Machine-learning estimates, not calculations

According to ML-r2SCAN+rVV10, TiAl3(101)/HfGeO4(001) (remark: this method failed a lab check: work of separation) has a work of separation (WoS) of 2.21 J m⁻².
At the ML-r2SCAN+rVV10 level, Ca(001) on ZrSiO4(100) (zircon structure) (remark: this method failed a lab check: a work of adhesion's change between two substrates) shows an interfacial cleavage energy of 1.36 J m⁻².
According to ML-r2SCAN+rVV10, SrBiO3(010)/BaZrO3(110) has a work of separation (WoS) of 2.39 J m⁻².
According to ML-r2SCAN+rVV10, Ni3P(110)/TaMoN(001) has a work of separation (WoS) of 2.24 J m⁻².
According to ML-r2SCAN+rVV10, TiW(110) [bcc (110)]/TiIr3(110) has a work of separation (WoS) of 5.77 J m⁻².
At the ML-r2SCAN+rVV10 level, Pt3Si(110)/Ru(10-11) shows a work of separation (WoS) of 4.61 J m⁻².
At the ML-r2SCAN+rVV10 level, Pb(001)/rutile-structured GeO2(110) (remark: this method failed a lab check: a work of adhesion's change between two substrates) shows an interfacial cleavage energy of 0.69 J m⁻².
At the ML-r2SCAN+rVV10 level, Y(0001) on Zr-ended ZrB2(0001) (aluminium diboride structure) (remark: this method has passed no lab check, and failed one on pairs that react) shows an interfacial cleavage energy of 2.95 J m⁻².
According to ML-r2SCAN+rVV10, P4/mbm RbAlF4(100) on F-43m InSb(100) has a work of separation (WoS) of 0.4 J m⁻².
At the ML-r2SCAN+rVV10 level, NiAl(111)/CaMg2Bi2(0001) (remark: this method failed a lab check: work of separation) shows a work of separation (WoS) of 2.12 J m⁻².
At the ML-r2SCAN+rVV10 level, Mo3Ge(111)/InS(101) (remark: this method failed a lab check: work of separation) shows a work of separation (WoS) of 2.46 J m⁻².
At the ML-r2SCAN+rVV10 level, Cmcm Fe3Al2Si4(010) on C2/m NbTe2(20-1) shows a work of separation (WoS) of 1.4 J m⁻².
According to ML-r2SCAN+rVV10, Y2C3(100)/ZrAl3(001) has a work of separation (WoS) of 2.31 J m⁻².
According to ML-r2SCAN+rVV10, hexagonal NbN(10-11)/SrMg(111) has a work of separation (WoS) of 2.03 J m⁻².
At the ML-r2SCAN+rVV10 level, MgPd(110)/PbSe(100) (remark: this method failed a lab check: work of separation) shows a work of separation (WoS) of 1.13 J m⁻².
According to ML-r2SCAN+rVV10, Pnma SrNbO3(100) on P31c Si3N4(10-10) (remark: this method failed a lab check: work of separation) has a work of separation (WoS) of 2.73 J m⁻².
According to ML-r2SCAN+rVV10, Hf3Al3C5(0001)/CaTi2O4(001) has a work of separation (WoS) of 2.33 J m⁻².
At the ML-r2SCAN+rVV10 level, Ti5Si3(10-10)/Pd3S(001) shows a work of separation (WoS) of 4.52 J m⁻².
According to ML-r2SCAN+rVV10, I4/mcm CuAl2(101) on Pna21 BeSiN2(010) (remark: this method failed a lab check: work of separation) has a work of separation (WoS) of 2.17 J m⁻².
According to ML-r2SCAN+rVV10, BiTi8O7(010)/ErSb(100) has a work of separation (WoS) of 1.22 J m⁻².
According to ML-r2SCAN+rVV10, V2AlC(10-10)/BaAg5(10-10) has a work of separation (WoS) of 1.49 J m⁻².
According to ML-r2SCAN+rVV10, InTaO4(010)/AlInN2(010) [wurtzite (10-10)] has a work of separation (WoS) of 2.44 J m⁻².
At the ML-r2SCAN+rVV10 level, Pm-3m NdCd(111) on R-3m CsICl2(01-12) (remark: this method failed a lab check: work of separation) shows a work of separation (WoS) of 2.33 J m⁻².
According to ML-r2SCAN+rVV10, CuAu(110)/MgCu2(111) has a work of separation (WoS) of 2.91 J m⁻².
At the ML-r2SCAN+rVV10 level, Fm-3m Al(110) on I4/mmm Bi2O2Te(103) (remark: this method failed a lab check: work of separation) shows a work of separation (WoS) of 1.21 J m⁻².
According to ML-r2SCAN+rVV10, Nb3Se4(11-20)/NbAu2(10-10) has a work of separation (WoS) of 2.36 J m⁻².
At the ML-r2SCAN+rVV10 level, W2C(010)/TiO2(110) [P4_2/mnm] (remark: this method failed a lab check: work of separation) shows a work of separation (WoS) of 2.23 J m⁻².
At the ML-r2SCAN+rVV10 level, MgO2H2(0001)/GdTaO4(001) shows a work of separation (WoS) of 0.61 J m⁻².
According to ML-r2SCAN+rVV10, TaP(103)/Ca2SnO4(010) (remark: this method failed a lab check: work of separation) has a work of separation (WoS) of 1.52 J m⁻².
At the ML-r2SCAN+rVV10 level, Ga(001)/Mg3Sb2(0001) (remark: this method failed a lab check: work of separation) shows a work of separation (WoS) of 1.1 J m⁻².
According to ML-r2SCAN+rVV10, Fm-3m Yb(100) on Fd-3m ZrMo2(111) has a work of separation (WoS) of 2.52 J m⁻².
According to ML-r2SCAN+rVV10, TiO2(100) [P4_2/mnm]/BeO(11-20) has a work of separation (WoS) of 0.66 J m⁻².